Estimates, from a fitted model

compound | ML-estimated static dielectric constant ε(0)
P-421m Cd2MnGe2O7 is 9.9
rhombohedral InFe(BO3)2 (R-3, No. 148) is 11.7
strontium dysprosium zinc oxide (Sr5Dy8Zn4O21) is 17.7
aluminum hafnium titanium oxide (Al2Hf0.02Ti0.98O5) is 13.1
potassium praseodymium tin oxide (KPrSnO4) is 15.3
Bi0.36Y0.64NbO4 is 29.9
potassium magnesium niobium oxide (KMgNb3O9) is 24.0
EuSeBr is 10.7